Within an ML model of a learned potential, amorphous Ta50Si39Ir11 oxide is found to have a mass density of 4.81 g/cm³.
H_N in C16H12N2S in P-1, triclinic was studied in ML-DD-RSH-CAM (remark: further charges may be stable), where its (0/−) acceptor level above the valence band equals 3.68 eV.
amorphous Si56Y28Al16 oxide was studied in ML-r2SCAN+rVV10 (remark: a learned potential made the glass), where its E_form equals -3.26 eV atom⁻¹.
Within an ML model of a learned potential, amorphous Se63Te27As10 is found to have a mass density of 4.69 g/cm³.
C10H12ClNO2 in P21, monoclinic was studied in ML-DFT-HSE06, where its predicted energy gap equals 4.63 eV.
The (0001) facet of Ti3C in P6322, hexagonal was studied in ML-DFT-r2SCAN, where its specific surface energy equals 2.33 J/m^2.
Within ML-r2SCAN+rVV10, Sn(100) [I41/amd] on Y2C3(100) [I-43d] (remark: this method failed a lab check) is found to have a work of separation W_sep of 1.55 J/m^2.
CrCl3(0001) [R-3] on MgTi2O5(001) [Cmcm] was studied in ML-r2SCAN+rVV10 (remark: this method failed a lab check), where its work of separation W_sep equals 0.28 J/m^2.
Within ML-DFT-HSE06, Ca_Rb in Rb2Pd3Se4 in Fddd, orthorhombic (remark: further charges may be stable) is found to have a (+/0) donor level above the valence band of 1.45 eV.
Within ML-r2SCAN+rVV10 with HSE06 band edges, As(01-12)/1L ZrNCl (remark: this method failed a lab check) is found to have an n-type barrier height of 0.22 eV.
MgCu2(110) [Fd-3m] on YOF(01-12) [R-3m], fit 2 was studied in ML-r2SCAN+rVV10 (remark: this method failed a lab check), where its work of separation W_sep equals 0.85 J/m^2.
Within ML-DFT-r2SCAN, K4S2O6·4H2O in Cc, monoclinic is found to have an effective mass (holes) of 12.0 m0.
Within ML-DFT-r2SCAN, a neutral O vacancy in PbLaMgNbO6 in Pc (O-rich) is found to have a defect formation energy of 5.61 eV.
K4UO2(NO4)2 in P42/nmc, tetragonal was studied in ML-DFT-HSE06, where its electronic part of the relative permittivity (ε_el) equals 2.43.
an ErH2 contact on GaN(0001) was studied in ML-DFT-r2SCAN, where its interfacial energy γ equals 0.79 J/m^2.
Ba2SrIn2O6 in I4/mmm was studied in ML-DFT-r2SCAN, where its static relative permittivity equals 21.2.
CeHg3Se2F6 in R-3, rhombohedral was studied in ML-r2SCAN and r2SCAN+rVV10, where its electronic part of the relative permittivity (ε_el) equals 4.81.
Within ML-r2SCAN+U+rVV10, the (101) facet of CH2N6O2 in P-1, triclinic is found to have a valence band maximum below the vacuum level of 7.35 eV.
Sm_i in SmInO3 in P63cm, hexagonal (growth conditions most conducive to defect formation) was studied in ML-r2SCAN with HSE06 band edges (remark: further charges may be stable), where its defect formation energy at mid-gap equals 2.46 eV.
monolayer GeS on Pb(111) was studied in ML-r2SCAN+rVV10, where its unrelaxed work of adhesion equals 0.45 J/m^2.
Within ML-DFT-r2SCAN, FeSn22SbO48 in Cmm2 (remark: without LO-TO splitting) is found to have a top zone-centre optical mode of 783 cm-1.
Within ML-r2SCAN+U and HSE06, Na2InBr5 in Immm, orthorhombic is found to have an electronic part of the relative permittivity (ε_el) of 3.19.
Nb4IrB4 in Immm, orthorhombic was studied in ML-DFT-r2SCAN, where its modulus of rigidity equals 174 GPa.
amorphous Si54Mg22Zr16Bi8 oxynitride with 45% N was studied in ML-r2SCAN+rVV10 (remark: a learned potential made the glass), where its E_form equals -2.12 eV atom⁻¹.
Within ML-DFT-r2SCAN, the (011) facet of Hf4OsCAu2 in P21/c, monoclinic is found to have a workfunction of 3.86 eV.
amorphous Hf0.57Zr0.43O1.31N0.46 was studied in ML-r2SCAN+rVV10 (remark: a learned potential made the glass), where its mass density equals 8.02 g/cm³.
Within ML-DFT-HSE06, the (110) facet of AgBa2AlO4 in I-42m, tetragonal (from the bulk band edges) is found to have a valence band maximum below the vacuum level of 4.24 eV.
Within ML-r2SCAN+rVV10, Fm-3m Pt(111) on Fm-3m LaMg3(111) (remark: this method failed a lab check) is found to have a work of separation W_sep of 4.23 J/m^2.
Within ML-DFT-r2SCAN, Ce2Ti4V3Ge5 in R3m, rhombohedral is found to have an E_f of -0.63 eV atom⁻¹.
Within ML-r2SCAN on a learned potential's paths, interstitial gallium diffusion in IrGa2Si2 in P-3m1, trigonal (path: the easiest) is found to have a migration energy barrier of 0.46 eV.
Within ML-DFT-r2SCAN, amorphous Ge64Al13Sc13Zr10 oxynitride with 9% N (remark: a learned potential made the glass) is found to have a zero-frequency dielectric constant of 10.5.
The (101) facet of Pt5Sn in I-4, tetragonal was studied in ML-DFT-r2SCAN, where its specific surface energy equals 1.48 J/m^2.